Machine-learning estimates, not calculations

* α-quartz silicon dioxide, Zn_Si–Li_Si pair: ML-DFT-HSE06 E_bind for Fermi level at the valence band maximum (energy cost of separating the pair) 2.27 eV
* anatase titania in I4_1/amd, #141, Cu_i–Se_O pair: ML-predicted DFT-HSE06 (remark: shallow levels aren't counted) ε(+2/+4) − E_v 1.67 eV
* zinc-blende ZnTe in F-43m, #216, diffusion of interstitial Fe, q=+3: surrogate DFT-HSE06 migration barrier 0.85 eV
* monoclinic hafnium dioxide in P2_1/c, #14, La_Hf–Ba_Hf pair: ML-predicted DFT-HSE06 E_bind for Ba_Hf× + La_Hf× ⇌ (Ba_Hf–La_Hf)× (energy cost of separating the pair) 0.7 eV
* rutile SnO2 in P42/mnm, Sc on Sn's site next to Ti on Sn's site: ML-DFT-HSE06 E_bind for Sc_Sn× + Ti_Sn× ⇌ (Sc_Sn–Ti_Sn)× (energy cost of separating the pair) 0.43 eV
* 4H-SiC in P63mc, Nb on Si's site next to Zn on C's site: estimated DFT-HSE06 (remark: shallow levels aren't counted) E_c − ε(-1/0) 1.86 eV
* alpha-gallium(III) nitride, Ga_i–Fe_i pair: ML-predicted DFT-HSE06 (remark: shallow levels aren't counted) ε(0/+1) − E_v 3.07 eV
* wurtzite aluminum nitride in P6_3mc, #186, Y_Al–O_N pair: ML-DFT-HSE06 (remark: shallow levels aren't counted) ε(-1/0) − E_v 4.95 eV
* molybdenite (molybdenum(IV) sulfide) in P6_3/mmc, #194, Se_S–S_Mo pair: ML-predicted DFT-HSE06 (remark: shallow levels aren't counted) ε(-1/0) − E_v 0.87 eV
* sphalerite-type cadmium telluride, Mn_i–Ga_Cd pair: estimated DFT-HSE06 E_bind for Fermi level at the conduction band minimum (energy cost of separating the pair) 0.17 eV
* argutite (germanium oxide), Sn_Ge–In_Ge pair: ML-estimated DFT-HSE06 E_bind for In_Ge′ + Sn_Ge× ⇌ (In_Ge–Sn_Ge)′ (energy cost of separating the pair) -0.07 eV
* zinc-blende GeSi, Zr_Ge–In_Si pair, an ordered alloy: ML-estimated DFT-HSE06 E_bind for In_Si′ + Zr_Ge× ⇌ (In_Si–Zr_Ge)′ (energy cost of separating the pair) 0.05 eV
* m-zirconium oxide, Hf_Zr–Ca_Zr pair: ML-DFT-HSE06 E_bind for Fermi level in the middle of the gap (energy cost of separating the pair) 0.02 eV
* diamond (carbon), Cl_C–Al_C pair: surrogate DFT-HSE06 E_bind for Al_C′ + Cl_C••• ⇌ (Al_C–Cl_C)•• (energy cost of separating the pair) 4.16 eV
* ordered crystalline IGZO in P2/m, #10, diffusion of interstitial Ba, q=+2: estimated DFT-r2SCAN migration barrier 1.49 eV
* ZrSiO4 in I41/amd, Nb on Si's site next to interstitial Cu: ML-DFT-HSE06 E_bind for Nb_Si• + Cu_i•• ⇌ (Nb_Si–Cu_i)••• (energy cost of separating the pair) -0.53 eV